Formula	Space group	System	Method	ΔEf [eV]
BiAlTeO₆	P312	neutral V_O, oxygen chemical potential at its upper limit	ML-r²SCAN	2.96
WAsSe	P2₁3	neutral V_Se, selenium chemical potential at its upper limit	ML-r2SCANh	3.26